Values estimated by a neural network for real and hypothetical materials (not simulated directly)

I4/mmm Pt2Si(100) on Pmc21 AlInN2(100) [wurtzite (11-20)] was studied in ML-r²SCAN+rVV10 with HSE06 band edges (remark: this method failed a lab check), where its Φ_Bn equals 0.8 eV. a hexagonal Ta2GaC(0001)/trigonal AgScSe2(10-14) stack was studied in ML-r²SCAN+rVV10 with HSE06 band edges (remark: this method failed a lab check), where its Φ_Bn equals 0.2 eV.